Q: What does ML-r2SCAN give for rhombohedral Sc6HfN7 (scandium hafnium nitride) (R-3m)?
A: The bulk resistivity at room temperature is 15.4 μΩ·cm.

Q: What does ML-r2SCAN give for tetragonal LaCu2Ge2 (lanthanum copper germanide) (I4/mmm)?
A: The bulk resistivity at room temperature is 15.3 μΩ·cm.

Task: estimate the ML-r2SCAN result for Ta3In (P4/mmm).
Answer: bulk resistivity at room temperature 31.6 μΩ·cm

Task: estimate the ML-r2SCAN result for hexagonal Nb-Ni-Cu compound Nb2Ni3Cu (P63/mmc).
Answer: bulk resistivity at room temperature 56 μΩ·cm

Task: estimate the ML-PBEsol result for orthorhombic La4GeS2 (Cmcm).
Answer: bulk resistivity at room temperature 112 μΩ·cm

Task: estimate the ML-r2SCAN result for trigonal Hf-Nb-V compound HfNb7V4 (P-3m1).
Answer: bulk resistivity at room temperature 100 μΩ·cm

Task: estimate the ML-r2SCAN result for tetragonal ZrCu4Si2 (zirconium copper silicide) (P42/mnm).
Answer: bulk resistivity at room temperature 21.5 μΩ·cm

Q: What does ML-r2SCAN give for Ba2Ag4GaSn3 (P-4m2)?
A: The bulk resistivity at room temperature is 31.4 μΩ·cm.

Q: What does ML-r2SCAN give for tetragonal Zr-Fe-Ni-Pd compound Zr8Fe4Ni3Pd9 (P-42m)?
A: The bulk resistivity at room temperature is 38.0 μΩ·cm.

Task: estimate the ML-PBEsol result for CaNi2P2 (Pbcm).
Answer: bulk resistivity at room temperature 25.6 μΩ·cm

Q: What does ML-r2SCAN give for cubic Ca-Al compound Ca8Al7 (Fm-3m)?
A: The bulk resistivity at room temperature is 79 μΩ·cm.

Q: What does ML-r2SCAN give for orthorhombic BaRh5Sb3 (barium rhodium antimonide) (Cmcm)?
A: The bulk resistivity at room temperature is 83 μΩ·cm.

Q: What does ML-PBEsol + SOC give for hexagonal Y-Sc-Zr compound Y2Sc6Zr (P6/mmm)?
A: The bulk resistivity at room temperature is 122 μΩ·cm.

Task: estimate the ML-r2SCAN result for tetragonal Y-Ag compound YAg2 (I4/mmm).
Answer: bulk resistivity at room temperature 10.6 μΩ·cm

Task: estimate the ML-r2SCAN result for cubic Ta-Nb-Bi compound TaNb6Bi (Pm-3).
Answer: bulk resistivity at room temperature 64 μΩ·cm

Task: estimate the ML-r2SCAN result for Hf4O3 (P6/mmm).
Answer: bulk resistivity at room temperature 34.8 μΩ·cm

Task: estimate the ML-r2SCAN result for trigonal Sc3ZrAu4S2 (scandium zirconium gold sulfide) (P3m1).
Answer: bulk resistivity at room temperature 69 μΩ·cm

Task: estimate the ML-r2SCAN result for orthorhombic Yb4Cu4Ni2HgPd7 (Pmc21).
Answer: bulk resistivity at room temperature 18.8 μΩ·cm

Q: What does ML-r2SCAN give for monoclinic AgTe4Se7 (Cm)?
A: The bulk resistivity at room temperature is 160 μΩ·cm.

Task: estimate the ML-r2SCAN result for orthorhombic Cu2Si (copper silicide) (Cmmm).
Answer: bulk resistivity at room temperature 9.2 μΩ·cm

Task: estimate the ML-PBEsol result for tetragonal Hf-Pt-In compound Hf3Pt12In (P4/mmm).
Answer: bulk resistivity at room temperature 23.3 μΩ·cm

Task: estimate the ML-r2SCAN result for tetragonal Ti2SiGe (I4/mcm).
Answer: bulk resistivity at room temperature 36.4 μΩ·cm

Task: estimate the ML-r2SCAN result for monoclinic CrPdSb4 (chromium palladium antimonide) (P21/c).
Answer: bulk resistivity at room temperature 54 μΩ·cm

Task: estimate the ML-r2SCAN result for orthorhombic Gd-Mn-Ir-Ru compound Gd2Mn2IrRu11 (Cmmm).
Answer: bulk resistivity at room temperature 56 μΩ·cm

Q: What does ML-PBEsol + SOC give for orthorhombic Tm8Mg6Ga2Ni8Sn (Imm2)?
A: The bulk resistivity at room temperature is 59 μΩ·cm.

Task: estimate the ML-r2SCAN result for rhombohedral IrMgB4 (iridium magnesium boride) (R-3m).
Answer: bulk resistivity at room temperature 30.3 μΩ·cm

Q: What does ML-r2SCAN give for orthorhombic TaMoCN (Pmm2)?
A: The bulk resistivity at room temperature is 19.8 μΩ·cm.

Task: estimate the ML-r2SCAN result for monoclinic Co2PdSe4 (cobalt palladium selenide) (C2/m).
Answer: bulk resistivity at room temperature 61 μΩ·cm

Q: What does ML-PBEsol give for orthorhombic LiPbBO (I212121)?
A: The bulk resistivity at room temperature is 16.7 μΩ·cm.

Q: What does ML-r2SCAN give for SrRh3Si2 (Imma)?
A: The bulk resistivity at room temperature is 15.1 μΩ·cm.

Task: estimate the ML-r2SCAN result for rhombohedral Cu2Ge2BiPd2 (R-3m).
Answer: bulk resistivity at room temperature 17.9 μΩ·cm

Q: What does ML-r2SCAN give for tetragonal Sr-Mg-Ga compound Sr5MgGa4 (P4/mmm)?
A: The bulk resistivity at room temperature is 35.3 μΩ·cm.